Surrogate-model predictions

## baddeleyite-type HfO2, Ag on Hf's site next to Y on Hf's site
ML-predicted HSE06 results
binding energy associated with Ag_Hf(-3) + Y_Hf(-1) → Ag_Hf–Y_Hf(-4): -0.48 eV

## CuAu-I ordered InGaAs2 [P-4m2], Na on Ga's site next to Si on Ga's site, an ordered alloy
estimated HSE06 results
pair binding energy for a Fermi level at mid-gap: 0.63 eV

## InGaZnO4 [P2/m], Al on Zn's site next to As on In's site, an ordered alloy
ML-predicted HSE06 results
binding energy at E_F = the valence band's top: -0.51 eV

## α-quartz SiO2, Ge on Si's site next to interstitial Li
ML-estimated HSE06 results
pair binding energy at total charge +1: 0.02 eV

## α-Al2O3, Be_Al-Si_Al pair
ML-HSE06 results
neutral-state association energy: 7.13 eV

## 4H-SiC [P63mc], nearest-neighbour configuration of the S_C substitutional defect and the K_i defect
surrogate HSE06 results
binding energy (positive if they attract) (Fermi level at mid-gap): -0.93 eV

## w-AlN, S on N's site next to interstitial Fe
ML-predicted HSE06 results
equilibrium binding energy at the valence band's top: -1.55 eV

## hexagonal La2O3, Be on the La site next to a vacant O site
ML-HSE06 results
binding energy of the pair in charge state +2: 0.83 eV

## monoclinic ZrO2, single Be interstitial and the O-on-Zr substitution on neighbouring sites
estimated HSE06 results
binding energy (positive if they attract) (O_Zr(+2) + Be_i(+2) → O_Zr–Be_i(+4)): 0.39 eV

## cassiterite (SnO2), I substituting for O directly beside Ca on the Sn sublattice
ML-estimated HSE06 results
complex binding energy with E_F at mid-gap: 1.7 eV

## bulk 2H-WSe2, single C atom replacing Se directly beside the C-on-Se substitution
ML-estimated HSE06 results
neutral binding energy: 1.04 eV

## HfZrO4 [Pc], oxygen interstitial beside a Zn_Hf substitution, an ordered alloy
ML-predicted HSE06 results
pair binding energy (Zn_Hf(0) + O_i(+2) → Zn_Hf–O_i(+2)): 1.44 eV

## silicon, substitutional Ag on the Si sublattice next to a Pd atom occupying a Si site
surrogate HSE06 results
association energy for Ag_Si(0) + Pd_Si(+1) → Ag_Si–Pd_Si(+1): 1.55 eV

## wurtzite GaN, Be on Ga's site next to interstitial N
surrogate HSE06 results
defect-pair binding energy for Be_Ga(-1) + N_i(0) → Be_Ga–N_i(-1): 0.94 eV

## SiGe, ordered as zinc blende (the real alloy is random), Bi_Si-I_Ge complex
ML-HSE06 results
binding energy (positive if they attract) (Fermi level at the conduction band's bottom): 1.1 eV

## β-Ga2O3, nearest-neighbour pair of one Fe atom in an interstitial position and the Cr interstitial
estimated HSE06 results
binding energy with pair and constituents neutral: 0.45 eV